Ba3TiO5 (space group Amm2, orthorhombic) by ML-r2SCAN, quasi-harmonic to first order => r²SCAN orientation-averaged coefficient of linear thermal expansion at 300 K 13 10⁻⁶/K
MgS2O5 (space group Pbcn, orthorhombic) by ML-DFT-r2SCAN => direction-averaged coefficient of linear thermal expansion (CLTE) at 300 K 12 10⁻⁶/K
La2Be2V6PIr (space group I4mm, tetragonal) by ML-r2SCAN, quasi-harmonic to first order => r²SCAN orientation-averaged coefficient of linear thermal expansion at 300 K 9 10⁻⁶/K
K3Gd12AgBr8O16 (space group C2/m, monoclinic) by ML-r2SCAN, quasi-harmonic to first order => r²SCAN orientation-averaged coefficient of linear thermal expansion at 300 K 12 10⁻⁶/K
CSi2 (space group I4/mmm, tetragonal) by ML-DFT-r2SCAN => direction-averaged coefficient of linear thermal expansion (CLTE) at 300 K 4 10⁻⁶/K
chromium diboride (space group P6/mmm, hexagonal) by ML-r2SCAN, quasi-harmonic to first order => r²SCAN orientation-averaged coefficient of linear thermal expansion at 300 K 7 10⁻⁶/K
YFe4Ge2 (space group P42/mnm, tetragonal) by ML-r2SCAN, quasi-harmonic to first order => r²SCAN orientation-averaged coefficient of linear thermal expansion at 300 K 12 10⁻⁶/K
Mg3BeTe4 (space group P-43m, cubic) by ML-r2SCAN+rVV10 => direction-averaged coefficient of linear thermal expansion (CLTE) at 300 K 6 10⁻⁶/K